Estimates for ideal, clean interfaces

At the surrogate r²SCAN+rVV10 level, the tetragonal iron palladium (101)/tetragonal iridium oxide (110) interface shows an ideal work of separation (W_sep) of 2.8 J/m^2.
According to surrogate r²SCAN+rVV10, the cubic LaMg(110)/tetragonal germanium dioxide (110) interface (remark: this method failed a lab check: work of separation) has an ideal work of separation (W_sep) of 2.4 J/m^2.